In place of calculations or measurements, all entries below give a machine-learned model's estimate of what the named method would yield. Some random noise has been added.

The interfacial work of separation (both surfaces relaxed, impurity retained by the one that binds it more strongly) that ML-predicted r²SCAN assigns to an overlayer of Co(0001) on SrO-ended SrTiO3(001) with 4.0e14 Zr atoms per square centimetre at the buried interface (remark: not checked against measurements) is 1.2 J/m^2.
Our ML-predicted r2SCAN+rVV10 estimate of the relaxed work of separation (cost per unit area of detaching the film, with the impurity on the more favourable face) for Co(0001)/Y2SiO5(-111) with H at 0.12 monolayer coverage between film and substrate (remark: this method failed a lab check: a work of adhesion's change between two substrates) is 1.3 J/m^2.
Q: What is the ML-predicted r2SCAN+rVV10 relaxed work of adhesion for Os(0001) on Pt-ended PtCoO2(0001) with P at a dose of 4.2e14 cm^-2 between them (remark: this method has passed no lab check, and failed one on pairs that react)? A: about 4.1 J/m^2.
Estimated work of separation (relaxed separated slabs minus the joined interface, per unit area, with the impurity on its preferred side) for the Pb(111)/NaCl(110) interface after the addition of 0.40 ML of B (remark: not checked against measurements) (ML-predicted r²SCAN): 0.1 J/m^2.
In the case of the Pt3Sn(111)/V-ended VB2(0001) interface after the addition of 6.0 atoms/nm² of Al (remark: this method has passed no lab check, and failed one on pairs that react), the work of separation (relaxed, with the impurity staying on whichever surface gives the lower energy) from ML-predicted r2SCAN+rVV10 is about 4.3 J/m^2.
